This document contains no calculations or measurements, only machine-learned estimates of what each named method would give. Some random noise has been added.

Note that the ML-predicted HSE pair binding energy for neutral defects (isolated defects minus complex) for tin substituting for silicon complexed with interstitial boron in quartz (silicon dioxide) (P3_221) is 1.61 eV.
We report the ML-predicted HSE complex binding energy for neutral pair from neutral constituents (> 0 is attractive) for Co on Ge's site next to interstitial B in diamond-cubic Ge (Fd-3m) as 3.0 eV.
ML-predicted HSE puts the binding energy Eb for neutral pair from neutral constituents (isolated defects minus complex) for the Hf_i–S_Si complex in zinc-blende SiGe (compositionally ordered alloy) at 1.56 eV.
Applied to the complex formed by interstitial Cr and a Fe-for-Ge substitution (Crᵢ–Fe(Ge)) in zinc-blende Si₀.₅Ge₀.₅ (modeled as an ordered alloy), ML-predicted HSE gives the pairing energy (neutral pair from neutral constituents, energy released on pairing) as 2.2 eV.
According to ML-predicted HSE, the pair dissociation energy (energy needed to split the neutral pair into isolated neutral defects) for substitutional selenium on the S site as a nearest neighbour of one copper atom in place of a host Mo atom in monolayer molybdenum disulfide equals about 0.0 eV.
For monolayer molybdenum diselenide containing an adsorbed sulfur atom and nickel at a site normally held by Mo as nearest neighbours, the ML-predicted HSE pair stabilization energy (energy saved by combining two neutral defects into a neutral complex) is about 0.9 eV.
Within ML-predicted r²SCAN, the segregation energy (minimum dopant energy over interface sites minus its energy within the semiconductor) for interstitial carbon placed at the Zr3Si2-on-germanium(111) interface (remark: an idealized interface) comes to -3.1 eV.
ML-predicted HSE puts the association energy (> 0 is attractive) for neutral defects for Li on Be's site next to interstitial Cu in wurtzite BeO (P63mc) at 8.3 eV.
With ML-predicted r²SCAN, the interfacial work of separation for the rhenium(0001)/titanium dioxide (101) (rutile structure) boundary decorated with 0.87 ML of boron (remark: not checked against measurements) is 1.3 J/m2.
The ML-predicted r²SCAN prediction for the interfacial work of separation of the gold(001)/yttrium fluoride (111) (β-YF3 structure) interface with fluorine at 3/4 monolayer coverage (remark: not checked against measurements) is about 0.8 J/m2.
ML-predicted r²SCAN+rVV10 relaxed separation work (lower of the values for leaving the impurity on the film or on the substrate) for a film of ruthenium aluminide (110) on scandium diboride (10-11) (aluminium diboride structure) with 4.8e14 atoms/cm² of hydrogen at the interface (remark: this method has passed no lab check, and failed one on pairs that react): 2.64 J/m2.
For a pair made of a copper atom occupying a zinc lattice site and a vacancy on the zinc sublattice in zincblende ZnSe (F-43m, #216), ML-predicted HSE gives the Eb (neutral pair from neutral constituents, energy cost of separating the pair) as 0.3 eV.
